Surrogate-model predictions

With estimated r²SCAN+rVV10, we obtain for hexagonal WC(10-10) on a zircon-type TaBO4(110) substrate (remark: this method failed a lab check: work of separation) an interface separation energy of 1.1 J/m².

With estimated r²SCAN+rVV10, we obtain for Pnma Nb2C(100) on P-31m CdAs2O6(10-10) (remark: this method failed a lab check: work of separation) an interface separation energy of 4.3 J/m².

Calculations on cubic LaPb3(110) on a hexagonal TaB2(0001) substrate with estimated r²SCAN+rVV10 yield an interface separation energy of 2.5 J/m².

Calculations on I4/mcm KN3(112) on Pnma Cs2S(001) with estimated r²SCAN+rVV10 yield an interface separation energy of 0.4 J/m².

Calculations on hexagonal Sr3GaN3(0001) on a rhombohedral SrUO4(01-12) substrate with estimated r²SCAN+rVV10 yield an interface separation energy of 1.3 J/m².

With estimated r²SCAN+rVV10, we obtain for I-4 Zr3Te(100) on Pbam PbZrO3(001) (remark: this method failed a lab check: work of separation) an interface separation energy of 2.2 J/m².

With estimated r²SCAN+rVV10, we obtain for C2/m TaTe2(20-1) on P63/mmc Hf(10-11) an interface separation energy of 2 J/m².

Calculations on β-ThCl4(100) on a tetragonal Th2N2Te(102) substrate with estimated r²SCAN+rVV10 yield an interface separation energy of 0.3 J/m².

With estimated r²SCAN+rVV10, we obtain for tetragonal Rb2HgO2(101) on a trigonal Li2CeP2(0001) substrate an interface separation energy of 0.6 J/m².

Calculations on P21/c Pd7Se2(100) on Pm-3m Cu3Au(110) with estimated r²SCAN+rVV10 yield an interface separation energy of 2.7 J/m².

Calculations on B1 LaBi(100) on a PbFCl-type LaSF(001) substrate with estimated r²SCAN+rVV10 (remark: this method failed a lab check: work of separation) yield an interface separation energy of 0.5 J/m².

With estimated r²SCAN+rVV10, we obtain for tetragonal NbAs(001) on a hexagonal ZrB2(10-11) substrate an interface separation energy of 4.1 J/m².

With estimated r²SCAN+rVV10, we obtain for tetragonal Nb3Si(100) on a tetragonal WO3(001) substrate (remark: this method failed a lab check: work of separation) an interface separation energy of 2.6 J/m².

Calculations on cubic PrB6(111) on a hexagonal perovskite Ba5Ta4O15(0001) substrate with estimated r²SCAN+rVV10 (remark: this method failed a lab check: work of separation) yield an interface separation energy of 0.8 J/m².

With estimated r²SCAN+rVV10, we obtain for Mn5Si3-type Ti5Si3(0001) on a trigonal PtSe2(0001) substrate an interface separation energy of 2.2 J/m².

Calculations on cubic ZnS(110) on a cubic CsAu(110) substrate with estimated r²SCAN+rVV10 yield an interface separation energy of 0.4 J/m².

Calculations on rhombohedral ZnTiO3(0001) on a cubic GaSb(100) substrate with estimated r²SCAN+rVV10 yield an interface separation energy of 0.9 J/m².

Calculations on Pm-3m SrTl(111) on R-3 La4Ti3O12(0001) with estimated r²SCAN+rVV10 (remark: this method failed a lab check: work of separation) yield an interface separation energy of 1.7 J/m².

Calculations on orthorhombic Rh2O3(100) on a tetragonal Si3Ge(112) [diamond structure (110)] substrate with estimated r²SCAN+rVV10 yield an interface separation energy of 2.9 J/m².

With estimated r²SCAN+rVV10, we obtain for CsCl-type HoRh(110) on a cubic LaZn(110) substrate an interface separation energy of 2.3 J/m².

With estimated r²SCAN+rVV10, we obtain for hexagonal Hf5Si3(10-11) on a rhombohedral Bi(0001) substrate an interface separation energy of 1.6 J/m².

With estimated r²SCAN+rVV10, we obtain for trigonal Nd2O2Se(0001) on a hexagonal ZnS(0001)A [4H polytype] substrate an interface separation energy of 0.6 J/m².

With estimated r²SCAN+rVV10, we obtain for Pt(111) deposited on Ti-ended Ti2SnC(0001) (remark: this method has passed no lab check, and failed one on pairs that react) a work of interfacial separation per unit area of 6.1 J/m².

With estimated r²SCAN+rVV10, we obtain for monoclinic ZrTe3(10-1) on a hexagonal Hf(0001) substrate an interface separation energy of 2.7 J/m².